Neural-network predictions for possibly hypothetical materials.

compound	method	Gibbs energy of GB segregation [eV]
Ta in Rh at 600 K	ML-DFT-r2SCAN	-0.19
calcium in molybdenum at 650 K	ML-DFT-r2SCAN	-1.46
Ta in Al at 800 K	ML-DFT-r2SCAN	-0.31
magnesium in cobalt at 500 K	ML-DFT-r2SCAN	-0.54
cobalt in titanium at 800 K	ML-DFT-r2SCAN	-0.66
carbon in hexagonal close-packed cobalt at 650 K	ML-DFT-r2SCAN	-0.55
thallium in molybdenum at 600 K	ML-DFT-r2SCAN	-1.36
carbon in platinum at 650 K	ML-DFT-r2SCAN	-0.34